Estimated by a model fitted to DFT

At the ML-predicted r2SCAN+rVV10 level, a film of cubic YMg(110) on rhombohedral Bi2Te2Se(0001) (remark: this method failed a lab check: work of separation) shows an interfacial work of separation of 1.61 J m⁻².
According to ML-predicted r2SCAN+rVV10, a film of cubic TaIr3(100) on rhombohedral NaInSe2(10-14) (remark: this method failed a lab check: work of separation) has an interfacial work of separation of 1.96 J m⁻².
According to ML-predicted r2SCAN+rVV10, a film of bcc Ta(110) on rhombohedral InF3(01-12) (remark: this method failed a lab check: work of separation) has an interfacial work of separation of 2.47 J m⁻².
At the ML-predicted r2SCAN+rVV10 level, a film of cubic BaSnO3(100) on tetragonal Ba2CaWO6(110) shows an interfacial work of separation of 3.08 J m⁻².
At the ML-predicted r2SCAN+rVV10 level, a film of hexagonal Zr(0001) on cubic AcH2(110) shows an interfacial work of separation of 1.82 J m⁻².
At the ML-predicted r2SCAN+rVV10 level, the interface between Al(111) and Al-terminated 211 MAX-structured Ti2AlC(0001) (remark: this method has passed no lab check, and failed one on pairs that react) shows an interfacial work of separation of 2.07 J m⁻².
According to ML-predicted r2SCAN+rVV10, a film of tetragonal YSi2(101) on tetragonal WB(001) has an interfacial work of separation of 2.83 J m⁻².
According to ML-predicted r2SCAN+rVV10, a film of tetragonal MoSi2(101) on cubic YPt3(100) has an interfacial work of separation of 4.54 J m⁻².
According to ML-predicted r2SCAN+rVV10, a film of pyrite-type RuTe2(110) on antifluorite Na2Te(110) has an interfacial work of separation of 0.54 J m⁻².
At the ML-predicted r2SCAN+rVV10 level, P-3m1 ZrTe2(0001) on Pm-3n V3Ge(111) shows an interfacial work of separation of 2.24 J m⁻².
According to ML-predicted r2SCAN+rVV10, a film of hexagonal La(0001) on hexagonal Hf5Ge3(10-10) has an interfacial work of separation of 2.62 J m⁻².
At the ML-predicted r2SCAN+rVV10 level, a film of hexagonal Pd2Ge(10-10) on tetragonal TiAl3(001) shows an interfacial work of separation of 3.44 J m⁻².
At the ML-predicted r2SCAN+rVV10 level, a film of fcc Au(100) on Heusler Co2MnGe(100) shows an interfacial work of separation of 3.69 J m⁻².
At the ML-predicted r2SCAN+rVV10 level, a film of C15 YPt2(110) on cubic LaAlO3(110) (remark: this method failed a lab check: work of separation) shows an interfacial work of separation of 1.92 J m⁻².
At the ML-predicted r2SCAN+rVV10 level, a film of body-centered tetragonal In(110) on tetragonal HgCdTe2(100) [zincblende (110)] (remark: this method failed a lab check: work of separation) shows an interfacial work of separation of 0.62 J m⁻².
At the ML-predicted r2SCAN+rVV10 level, a film of hexagonal Nb3Se4(10-10) on CsCl-type SmRh(110) shows an interfacial work of separation of 2 J m⁻².
According to ML-predicted r2SCAN+rVV10, W(110) on Si-ended RuSi(111) (caesium chloride structure) (remark: this method has passed no lab check, and failed one on pairs that react) has an interfacial work of separation of 4.38 J m⁻².
According to ML-predicted r2SCAN+rVV10, a film of cubic CoAl(110) on PuBr3-type DyCl3(001) (remark: this method failed a lab check: work of separation) has an interfacial work of separation of 0.56 J m⁻².
According to ML-predicted r2SCAN+rVV10, a film of hexagonal Nb2AlC(10-10) on cubic Sc3InN(110) has an interfacial work of separation of 2.19 J m⁻².
According to ML-predicted r2SCAN+rVV10, R-3m As(0001) on R-3m CaCN2(11-20) (remark: this method failed a lab check: work of separation) has an interfacial work of separation of 0.36 J m⁻².
At the ML-predicted r2SCAN+rVV10 level, Fm-3m TaN(100) on P4/mmm TaRu(101) shows an interfacial work of separation of 4.12 J m⁻².
At the ML-predicted r2SCAN+rVV10 level, a film of tetragonal CuGaS2(110) on cubic LaAlO3(110) shows an interfacial work of separation of 1.33 J m⁻².
At the ML-predicted r2SCAN+rVV10 level, a film of cubic Nb3Sn(110) on orthorhombic PdS2(001) (remark: this method failed a lab check: work of separation) shows an interfacial work of separation of 3.79 J m⁻².
According to ML-predicted r2SCAN+rVV10, a film of cubic La(111) on hexagonal Re(0001) has an interfacial work of separation of 3.38 J m⁻².
According to ML-predicted r2SCAN+rVV10, a film of orthorhombic Co2Si(101) on hexagonal Zn(0001) has an interfacial work of separation of 2.97 J m⁻².
At the ML-predicted r2SCAN+rVV10 level, a film of antifluorite Rh2P(110) on cubic MnS(100) (remark: this method failed a lab check: work of separation) shows an interfacial work of separation of 1.3 J m⁻².
According to ML-predicted r2SCAN+rVV10, a film of cubic Ir(111) on hexagonal YB2(10-11) has an interfacial work of separation of 4.31 J m⁻².
According to ML-predicted r2SCAN+rVV10, Fddd TiSi2(111) on I4/mmm Y2BiO2(103) has an interfacial work of separation of 1.12 J m⁻².
At the ML-predicted r2SCAN+rVV10 level, a film of rhombohedral CuInO2(01-12) on xenotime TbPO4(100) shows an interfacial work of separation of 1.21 J m⁻².
According to ML-predicted r2SCAN+rVV10, a film of MAX-phase Zr2InN(0001) on monoclinic Hf2Te(100) has an interfacial work of separation of 2.48 J m⁻².
According to ML-predicted r2SCAN+rVV10, the interface between CuPd(110) and MnP-structured PtSi(011) (remark: this method has passed no lab check, and failed one on pairs that react) has an interfacial work of separation of 3.16 J m⁻².
According to ML-predicted r2SCAN+rVV10, a film of hexagonal TiB2(0001) on bcc Na(110) has an interfacial work of separation of 1.91 J m⁻².